Machine-learning estimates, not calculations

compound & functional & remark & work of separation W_sep [J m-2] \\
\hline
film of Ru(0001) on MoSe₂(0001) & estimated r2SCAN+rVV10 & this method failed a lab check: work of separation & 1.5 \\
film of Bi(0001) on NiTiO₃(0001) & estimated r2SCAN+rVV10 & this method failed a lab check: work of separation & 0.8 \\
Fd-3m LaRh2(110) on Fm-3m Al(100) & estimated r2SCAN+rVV10 & - & 3.5 \\
Sr(111) bonded to Mo₂C(110) & estimated r2SCAN+rVV10 & this method has passed no lab check, and failed one on pairs that react & 2.3 \\
film of AlB₂(10-11) on ZrTe₃(001) & estimated r2SCAN+rVV10 & - & 0.6 \\
I4/mcm Cr5B3(112) on P63/mmc Mg(10-10) & estimated r2SCAN+rVV10 & - & 2.9 \\
Fm-3m Th(100) on Fm-3m LiBr(100) & estimated r2SCAN+rVV10 & this method failed a lab check: work of separation & 0.5 \\
film of CoB(001) on AlN(10-10) & estimated r2SCAN+rVV10 & this method failed a lab check: work of separation & 3.4 \\